Estimated by a model fitted to DFT

estimated HSE06 run on 4H-SiC, nearest-neighbor pair of a Ga atom occupying a Si site and Cd on the C site (remark: shallow levels aren't counted) finished: position of the -1/-2 level above the VBM = 2.14 eV
ML-estimated r2SCAN run on ZrO2 (P21/c), Co migration by the interstitial mechanism, monoclinic, charge +2 finished: migration barrier = 3.17 eV
estimated HSE06 run on α-Al2O3, missing O atom beside substitutional Fe on the Al sublattice finished: binding energy at E_F = the valence band's top = -1.1 eV
estimated HSE06 run on m-HfO2, Re replacing a Hf atom next to a Sr_Hf substitution (remark: shallow levels aren't counted) finished: -1/-2 level below the conduction band minimum = 1.49 eV
ML-HSE06 run on α-GaN, Ge on Ga's site next to Mo on Ga's site finished: complex binding energy for total charge +1 = 0.06 eV
estimated HSE06 run on rock-salt MgO, nearest-neighbor pair of Zr on the Mg site and a Li atom occupying a Mg site finished: binding energy for E_F pinned at the valence band's top = 0.61 eV
ML-estimated HSE06 run on hexagonal La2O3 (P-3m1), 1NN complex of the Li interstitial with a single O vacancy finished: binding energy (positive if they attract) (Fermi level at the conduction band's bottom) = 0.57 eV
ML-HSE06 run on wurtzite ZnO, mobile interstitial Co in charge state +1 finished: migration enthalpy = 0.76 eV
ML-estimated HSE06 run on zinc-blende GaAs (F-43m), Te_As substitution paired with an extra, interstitial Mn atom (remark: shallow levels aren't counted) finished: position of the +1/0 level above the VBM = 1.34 eV
estimated HSE06 run on α-quartz SiO2, Ag in place of one Si atom next to a Na_i interstitial finished: binding energy (positive if they attract) (Ag_Si(-3) + Na_i(+1) → Ag_Si–Na_i(-2)) = 3.15 eV
ML-predicted r2SCAN run on LaAlO3, Cl atom at an interstitial site in the +3 charge state, rhombohedral finished: migration barrier = 2.17 eV
ML-estimated r2SCAN run on ZnTe (F-43m), Hf migration by the interstitial mechanism, zinc-blende, charge +1 finished: migration barrier = 1.6 eV
ML-predicted HSE06 run on InGaZnO4 (P2/m), scandium in place of one zinc atom next to tellurium at an oxygen site, an ordered alloy finished: binding energy of the complex formed via Sc_Zn(+1) + Te_O(+2) → Sc_Zn–Te_O(+3) = -0.48 eV
estimated DFT-HSE06 run on diamond-cubic Ge (Fd-3m), Ag on Ge's site next to vanadium (V, which isn't a vacancy) on Ge's site finished: binding energy (positive if they attract) (Ag_Ge(-1) + vanadium_Ge(+1) → Ag_Ge–vanadium_Ge(0)) = 0.97 eV
ML-predicted HSE06 run on romarchite (SnO), interstitial Be in the first coordination shell of the Cu interstitial finished: defect-pair binding energy for Be_i(+2) + Cu_i(+1) → Be_i–Cu_i(+3) = -0.26 eV
ML-estimated HSE06 run on HfZrO4 (Pc), Ca on Zr's site next to Y on Hf's site, an ordered alloy (remark: shallow levels aren't counted) finished: thermodynamic charge transition level (0/-1) from the valence band = 0.92 eV